# ML estimates for known or invented materials

| crystal | space group | case | functional | remark | result |
|---|---|---|---|---|---|
| CaTe3O8 | P42/m | vacancy on the Te sublattice, optimal growth conditions for forming the defect | ML-r2SCAN with HSE06 band edges | further charges may be stable | formation energy with the Fermi level at midgap 4.53 eV |
| stack of two Ta3SeI7 monolayers | - | - | ML-r2SCAN+rVV10 | this method failed a lab check | work of adhesion 0.264 J/m² |